Estimates, from a fitted model

Columns: ML-estimated rigidity modulus [GPa]; ML-estimated highest zone-centre phonon frequency [cm⁻¹]; ML-estimated volume per atom [Å³]; ML-estimated Debye temperature θ_D [K]
SrCo₀.₆₇Ni₁.₃₃As₂ is 31.5 255 18.61 244
Tl₂S₃ (thallium(III) sulfide) is 10.0 386 25.8 142
Zr₀.₉₄Y₀.₀₆O₁.₉₇₁ (P4₂/nmc) is 80 691 11.38 529
ScBr₃ (scandium bromide) is 10.0 283 30.5 165
MgH₀.₁₆Cl₁.₈₄ (P4₂/mnm) is 15.3 695 21.2 302
Au₆Sb₅ is 19.3 147 22.6 156
EuMnI7 is 6.1 201 42.7 102
RbNa₄GeP₃ is 15.1 370 25.0 286
Mn3GeC2 is 92 682 10.50 538
CeGaBi₂ is 24.7 177 28.8 164
V11Hf is 42.4 323 14.59 337
Na3Al0.92Ga0.08F6 is 29.0 641 11.82 463
LiTmGe is 53 324 19.41 336
N30H18 is 5.8 3766 9.83 279
Dy₃Se₄ is 35.6 203 24.3 236
Ca0.12Zn0.01Mn2.42Si3Fe0.47Al1.98O12 is 96 1009 9.83 725
Re₃Sn is 82 205 15.79 252
Ta₇AlO₁₉ is 59 1022 12.49 383
V₃Fe₅Cu₂Pt₃ is 85 286 12.96 369
NaBa₂Br₅ is 11.2 154 33.0 168
Cu₀.₉₅Bi₀.₀₅ is 46.8 253 12.44 311
ordered Ta₀.₅Nb₀.₅GaO₄ is 82 879 11.23 510
Nd2SrAl1.99Si0.01O7 is 106 744 11.69 574
MgFe3Se3Br23 is 5.7 316 32.9 123
Mg2Si0.7663Ge0.0237Sn0.2Sb0.01 is 44.0 285 22.2 504
TiAl8ZnGa4O21 is 100 853 9.64 714
Ba₂GeSe₃.₂₅S₀.₇₅ is 15.8 356 30.1 185
La2HgNi9 (P6/mmm) is 53 278 15.00 319
Nb₀.₈₈W₀.₁₂ is 40.3 227 17.74 268
CrFePd is 67 259 13.47 365
Co2O3 is 113 675 8.95 619
Te0.96Ni0.04 is 15.6 167 32.4 158